{"compound": "amorphous Si23Al10.7Ca4B2O43.5N16.9", "method": "ML-r2SCAN+rVV10", "remark": "a learned potential made the glass", "formation energy E_f [eV atom⁻¹]": -2.47}
{"compound": "amorphous La49Al36Bi15 oxynitride with 39% N", "method": "ML-r2SCAN+rVV10", "remark": "a learned potential made the glass", "formation energy E_f [eV atom⁻¹]": -2.46}
{"compound": "amorphous Zr21.4Ca6.9B4Ti4O63.7", "method": "ML-r2SCAN+rVV10", "remark": "a learned potential made the glass", "formation energy E_f [eV atom⁻¹]": -3.47}
{"compound": "amorphous La17.7Na15.9Si10.6O55.8", "method": "ML-r2SCAN+rVV10", "remark": "a learned potential made the glass", "formation energy E_f [eV atom⁻¹]": -3.14}
{"compound": "amorphous Si69Ge27Al4 oxide", "method": "ML-r2SCAN+rVV10", "remark": "a learned potential made the glass", "formation energy E_f [eV atom⁻¹]": -2.63}
{"compound": "amorphous Al46W36Hf18 oxide", "method": "ML-r2SCAN+rVV10", "remark": "a learned potential made the glass", "formation energy E_f [eV atom⁻¹]": -2.84}
{"compound": "amorphous Ti22.5Sc7.6Ge4.5O65.4", "method": "ML-r2SCAN+rVV10", "remark": "a learned potential made the glass", "formation energy E_f [eV atom⁻¹]": -3.20}
{"compound": "amorphous Zr45Si26Hf23La6 oxide", "method": "ML-r2SCAN+rVV10", "remark": "a learned potential made the glass", "formation energy E_f [eV atom⁻¹]": -3.49}
{"compound": "amorphous calcium-tellurium-selenium (33 at.% Ca, 45 at.% Te and 22 at.% Se)", "method": "ML-r2SCAN+rVV10", "remark": "a learned potential made the glass", "formation energy E_f [eV atom⁻¹]": -0.90}
{"compound": "amorphous Ga5Sb4S91", "method": "ML-r2SCAN+rVV10", "remark": "a learned potential made the glass", "formation energy E_f [eV atom⁻¹]": -0.01}
{"compound": "amorphous Al14.1Si11.2Hf7.6Zr3.3O60.6N3.2", "method": "ML-r2SCAN+rVV10", "remark": "a learned potential made the glass", "formation energy E_f [eV atom⁻¹]": -3.15}
{"compound": "amorphous Zr71Co20La9 oxide", "method": "ML-r2SCAN+rVV10", "remark": "a learned potential made the glass", "formation energy E_f [eV atom⁻¹]": -3.41}